Machine-learning estimates, not calculations

According to ML-estimated r²SCAN+rVV10, rhombohedral CuRhO2(01-12) grown on orthorhombic Mg2SiO4(100) has a work of separation of 1.53 J/m².

At the ML-estimated r²SCAN+rVV10 level, Im-3m Ta(110) on Fm-3m BaF2(111) (remark: this method failed a lab check: work of separation) shows a work of separation of 0.83 J/m².